Surrogate-model predictions

We ran ML-r2SCAN+rVV10 on cubic LuMg(111) on top of monoclinic ZnV$_{2}$O$_{6}$(10-1) (remark: this method failed a lab check: work of separation) and found that its work per unit area to separate the interface into two free surfaces is 4.09 J m⁻². We ran ML-r2SCAN+rVV10 on rhombohedral Sr$_{2}$NI(0001) on top of cubic HgF$_{2}$(111) and found that its work per unit area to separate the interface into two free surfaces is 0.29 J m⁻².